ML-r2SCAN+rVV10 and r2SCAN predicts that Cs27CdIn3Te13As4 in Cmmm has an electron Fröhlich coupling constant of 2.18.
ML-r2SCAN+rVV10 shifted to the HSE06 gap predicts that KNa2ReBr8 in P-1 has a refractive index in the long-wavelength limit of 2.33.
ML-r2SCAN+rVV10 predicts that Ca2ScS4 in Cmmm has an atomization energy per atom with SOC of 5.00 eV/atom.
ML-r2SCAN+rVV10 predicts that ordered Rb0.5Cs0.5CuSe in C2/m has a predicted minimum direct band gap with spin-orbit coupling of 1.81 eV.
ML-r2SCAN+rVV10 predicts that BiTeSe in C2/m has a reflectivity at 550 nm of 46.5 %.
ML-r2SCAN+rVV10 gives CuTe in R-3m an ε″ (interband, 1.5 eV) of 5.50.
ML-r2SCAN gives Mg2TiSn3N6 in C2/m an ε″ (interband, 5 eV) of 6.45.
ML-r2SCAN+SOC gives Rb3InAs2 in Cmce a k-linear spin-splitting coefficient of the valence band of 0.0000 eV Å.
ML-r2SCAN gives YCaMgAg in F-43m an ε″ (interband, 3 eV) of 7.45.
ML-r2SCAN+rVV10 gives Pr3In3Sb4 in I-43d (at 300 K) a specific-heat-weighted anharmonic phonon linewidth in percent of frequency of 1.33.
ML-r2SCAN predicts that Ba2LaPt9 in R-3m has a Poisson ratio of 0.346.
ML-r2SCAN gives K2U2SiO8F2 in I41/amd a total integrated IR intensity of 10677 km/mol.
ML-r2SCAN+U predicts that CrMgO(BO3) in Pnma has an electron m* (∥ c) of 4.5 m0.
ML-r2SCAN+rVV10 shifted to the HSE06 gap predicts that Ba8Sb4OF2 in I4/mmm has a RI at 589 nm (along c) of 3.16.
ML-r2SCAN+SOC predicts that ordered Rb0.5K0.5CdP in P-3m1 has a k-linear spin-splitting coefficient of the valence band of 0.0000 eV Å.
ML-r2SCAN predicts that Sr2AuF6 in P2_1/c has a universal elastic anisotropy (A_U) of 1.18.
ML-r2SCAN predicts that Ca2SrNi6Pd3 in R-3m has a DOS at E_F of 0.599 per eV per atom.
ML-r2SCAN gives ZnIrP2 in P1 a reflectivity at 550 nm of 41.0 %.
ML-r2SCAN predicts that Na4La3ScO8 in C2/c has a refraction index of 1.91.
ML-r2SCAN+rVV10 shifted to the HSE06 gap predicts that C7H11ClAgP2O in P2/c has a predicted absorption onset energy minus bandgap of 0.119 eV.
ML-r2SCAN+rVV10 predicts that ordered ZrHgBr1.5Cl4.5 in P-31c (300 K) has a phonon thermal diffusivity D_ph of 0.353 mm²/s.
ML-r2SCAN+U predicts that Cs2Zr2Mn3O11 in P31m has an elastic modulus of 87 GPa.
ML-r2SCAN+U predicts that Sc15In32GaO72 in P3 has a Debye characteristic temperature from the first moment of the phonon spectrum of 651 K.
ML-r2SCAN gives CaPd4B4 in P4_2/n a ρ × λ (best axis) of 13.6 ×10⁻¹⁶ Ω m².